Estimated by a model fitted to DFT

SiC in F-43m, -2 state of substitutional Ti on the C sublattice diffusing with a C vacancy, 3C by estimated HSE06 -> migration energy 4.77 eV
ZrO2 in P21/c, Fe hopping via vacancies, monoclinic, on Zr's site, paired with a vacancy of Zr, charge -3 by ML-predicted r2SCAN -> migration barrier 2.79 eV